ML-r²SCAN predicts that Ti₁₄V₄CoC₁₆ (space group Pmn2₁) has a Poisson ratio of 0.209. ML-r²SCAN gives SrY₃TaO₉ (space group P1̄) a Poisson ratio of 0.299. ML-r2SCAN+rVV10 predicts that Sc2AlTe (space group Pbcm) has a Poisson ratio of 0.249. ML-r²SCAN predicts that LaTiZr3 (space group P63/mmc) has a Poisson ratio of 0.295. ML-r²SCAN gives Ca₃Rh₂ZrO₉ (space group P6₃/mmc) a Poisson ratio of 0.333. ML-r2SCAN+rVV10 predicts that Sc₄CdCoTe₂ (space group P6̄2m) has a Poisson ratio of 0.269. ML-r²SCAN predicts that Sr₂AlSbO₆ (space group Fm3̄m) has a Poisson ratio of 0.225. ML-r²SCAN gives LaSi₁₀Zr₂ (space group Fmmm) a Poisson ratio of 0.243.